Predictions of a model fitted to DFT for known or invented materials

We ran ML-DD-RSH-CAM on a copper vacancy in Cu2S4SiZn [I-42m] (remark: further charges may be stable) and found that its acceptor ionization energy (−/0) is 0.21 eV. We ran ML-r2SCAN+rVV10 with HSE06 band edges on Au vacancy in MgAu2SnS4 [P-4] (remark: further charges may be stable) and found that its acceptor ionization energy (−/0) is 0.47 eV. When Nb on Zr's site in Ba2Zr7O16 [R-3] is calculated with ML-r2SCAN with HSE06 band edges (remark: further charges may be stable), the acceptor ionization energy (−/0) is 4.66 eV. When a hafnium-on-selenium antisite in HfSe2 [R3m] is calculated with ML-HSE (remark: further charges may be stable), the acceptor ionization energy (−/0) is 1.22 eV. We ran ML-HSE on fluorine-site oxygen in F8K2Zn3 [C2/m] (remark: further charges may be stable) and found that its acceptor ionization energy (−/0) is 3.16 eV. When strontium-site lithium in BiPSr2Zn [P21/m] is calculated with ML-HSE (remark: further charges may be stable), the acceptor ionization energy (−/0) is 0.00 eV. When Se vacancy in Sn4SeS3 [P-1] is calculated with ML-HSE (remark: further charges may be stable), the acceptor ionization energy (−/0) is 0.97 eV. When a bismuth vacancy in Bi4GeS7 [C2/m] is calculated with ML-r2SCAN with HSE06 band edges (remark: further charges may be stable), the acceptor ionization energy (−/0) is 0.24 eV. We ran ML-HSE on oxygen-site selenium in LaO9Sb3 [Cmcm] (remark: further charges may be stable) and found that its acceptor ionization energy (−/0) is 3.64 eV. When selenium-site nitrogen in AlAsCdSe [R3m] is calculated with ML-HSE (remark: further charges may be stable), the acceptor ionization energy (−/0) is 0.08 eV. When Li on Mg's site in CaMg3SiN4 [I41/a] is calculated with ML-HSE (remark: further charges may be stable), the acceptor ionization energy (−/0) is 0.57 eV. We ran ML-r2SCAN+rVV10 with HSE06 band edges on tellurium-site nitrogen in Ag2SiTe4Zn [I-4] (remark: further charges may be stable) and found that its acceptor ionization energy (−/0) is 0.02 eV.